formula  theory  remark  Vt shift [V]
amorphous SiO2–HfO2 dielectric stack incorporating a layer of Ba–Na–O with cation fractions of 75% Ba and 25% Na  ML-r2SCAN  a learned potential made the glass; this method failed a lab check; the HfO2 is largely crystalline  -1.45
amorphous SiO2–HfO2 dielectric stack incorporating a layer of Sn–Tc–O with cation fractions of 75% Sn and 25% Tc  ML-r2SCAN  a learned potential made the glass; this method failed a lab check; the HfO2 is largely crystalline  -0.07
amorphous SiO2–HfO2 dielectric stack incorporating a layer of Sm–Zr–O with cation fractions of 75% Sm and 25% Zr  ML-r2SCAN  a learned potential made the glass; this method failed a lab check; the HfO2 is largely crystalline  -0.40
amorphous SiO2–HfO2 dielectric stack incorporating a layer of Lu–Sm–O with cation fractions of 75% Lu and 25% Sm  ML-r2SCAN  a learned potential made the glass; this method failed a lab check; the HfO2 is largely crystalline  -0.30
a-SiO2/thorium oxide/a-HfO2 heterostructure  ML-r2SCAN  a learned potential made the glass; this method failed a lab check; the HfO2 is largely crystalline  -0.41
amorphous SiO2–HfO2 dielectric stack incorporating a layer of Sr–Gd–O with cation fractions of 75% Sr and 25% Gd  ML-r2SCAN  a learned potential made the glass; this method failed a lab check; the HfO2 is largely crystalline  -1.01
amorphous SiO2–HfO2 dielectric stack incorporating a layer of Y–Po–O with cation fractions of 75% Y and 25% Po  ML-r2SCAN  a learned potential made the glass; this method failed a lab check; the HfO2 is largely crystalline  -0.68
amorphous SiO2–HfO2 dielectric stack incorporating a layer of Tl–Zr–O with cation fractions of 75% Tl and 25% Zr  ML-r2SCAN  a learned potential made the glass; this method failed a lab check; the HfO2 is largely crystalline  -0.98
stack with Tb oxide between amorphous SiO2 and amorphous HfO2 at a coverage of 10.9×10¹⁴ cations/cm²  ML-r2SCAN  a learned potential made the glass; this method failed a lab check; the HfO2 is largely crystalline  -0.41
amorphous SiO2–HfO2 dielectric stack incorporating a layer of Gd–Sn–O with cation fractions of 75% Gd and 25% Sn  ML-r2SCAN  a learned potential made the glass; this method failed a lab check; the HfO2 is largely crystalline  -0.36
amorphous SiO2–HfO2 dielectric stack incorporating a layer of Ba–Yb–O with cation fractions of 75% Ba and 25% Yb  ML-r2SCAN  a learned potential made the glass; this method failed a lab check; the HfO2 is largely crystalline  -1.16
amorphous SiO2/HfO2 with an oxide layer of In, at 10.9×10¹⁴ cations/cm²  ML-r2SCAN  a learned potential made the glass; this method failed a lab check; the HfO2 is largely crystalline  -0.17
amorphous SiO2–HfO2 dielectric stack incorporating a layer of Ge–Ac–O with cation fractions of 75% Ge and 25% Ac  ML-r2SCAN  a learned potential made the glass; this method failed a lab check; the HfO2 is largely crystalline  -0.25
amorphous SiO2–HfO2 dielectric stack incorporating a layer of Y–Ga–O with cation fractions of 75% Y and 25% Ga  ML-r2SCAN  a learned potential made the glass; this method failed a lab check; the HfO2 is largely crystalline  -0.29
a-SiO2/beryllium oxide/a-HfO2 heterostructure  ML-r2SCAN  a learned potential made the glass; this method failed a lab check; the HfO2 is largely crystalline  0.05
amorphous SiO2–HfO2 dielectric stack incorporating a layer of Y–Sc–O with cation fractions of 50% Y and 50% Sc  ML-r2SCAN  a learned potential made the glass; this method failed a lab check; the HfO2 is largely crystalline  -0.27
amorphous SiO2–HfO2 dielectric stack incorporating a layer of Be–Ho–O with cation fractions of 75% Be and 25% Ho  ML-r2SCAN  a learned potential made the glass; this method failed a lab check; the HfO2 is largely crystalline  -0.07
amorphous SiO2–HfO2 dielectric stack incorporating a layer of Sc–Po–O with cation fractions of 75% Sc and 25% Po  ML-r2SCAN  a learned potential made the glass; this method failed a lab check; the HfO2 is largely crystalline  -0.56
amorphous SiO2–HfO2 dielectric stack incorporating a layer of Ho–C–O with cation fractions of 75% Ho and 25% C  ML-r2SCAN  a learned potential made the glass; this method failed a lab check; the HfO2 is largely crystalline  -0.35
amorphous SiO2–HfO2 dielectric stack incorporating a layer of Ce–Yb–O with cation fractions of 50% Ce and 50% Yb  ML-r2SCAN  a learned potential made the glass; this method failed a lab check; the HfO2 is largely crystalline  -0.34
amorphous SiO2–HfO2 dielectric stack incorporating a layer of Ho–Zr–O with cation fractions of 75% Ho and 25% Zr  ML-r2SCAN  a learned potential made the glass; this method failed a lab check; the HfO2 is largely crystalline  -0.28
amorphous SiO2/HfO2 with an oxide layer of 50% B and 50% P  ML-r2SCAN  a learned potential made the glass; this method failed a lab check; the HfO2 is largely crystalline  -0.36
amorphous SiO2–HfO2 dielectric stack incorporating a layer of Mo–V–O with cation fractions of 75% Mo and 25% V  ML-r2SCAN  a learned potential made the glass; this method failed a lab check; the HfO2 is largely crystalline  -0.24